# Properties predicted by machine learning (not calculations)

1. rhombohedral Zr3O(11-23) with a cubic LaPb3(100) overlayer, lattice match 2: ML-r²SCAN+rVV10 (remark: this method failed a lab check) work of separation 2.42 J/m^2
2. Pb4GeS5 [I4]: ML-r²SCAN+rVV10 B_0 45.7 GPa
3. Hf2Sc2CuS3 [P3]: ML-DFT (r2SCAN) predicted E_g 0.00 eV
4. HfNb2O7 [Pnna]: ML-hybrid DFT (HSE06) predicted E_g 4.29 eV
5. LiGeSbTe [Pca21]: ML-DFT (r2SCAN) predicted E_g 0.88 eV
6. CoAl(110) coating on Sr-terminated SrSnO3(010) (orthorhombic perovskite structure): ML-r²SCAN+rVV10 with HSE06 band edges Schottky barrier height for electrons 0.22 eV
7. LaAlO3/SrZr0.5Hf0.5O3 interface, strained to PbSnO3 (001): an ML model of a dielectric-dependent hybrid+SOC (remark: this method failed a lab check) valence band offset of LaAlO3 with respect to SrZr0.5Hf0.5O3 0.60 eV
8. KIn2VN4 [Pc], In vacancy (Vac_In) diffusion, ion charge: 3, path: the easiest: ML-HSE06 on a learned potential's paths E_mig 1.45 eV
9. Pbcm PbO(100) on I-42d CuGaSe2(110): ML-r²SCAN+rVV10 with HSE06 band edges valence band offset of PbO with respect to CuGaSe2 -0.09 eV
10. non-crystalline (SrO)0.529(SiO2)0.322(Y2O3)0.149: ML-DFT (r2SCAN) (remark: a learned potential made the glass) predicted energy gap including band tails 3.98 eV
11. cubic LaPd3(110) on top of rhombohedral Ba2PCl(10-14): ML-r²SCAN+rVV10 with HSE06 band edges (remark: this method failed a lab check) Schottky barrier height for electrons 0.57 eV
12. VSb2 on InGaAs2(110): ML-r²SCAN with HSE06 band edges (remark: this method failed a lab check) Schottky barrier height for electrons 0.03 eV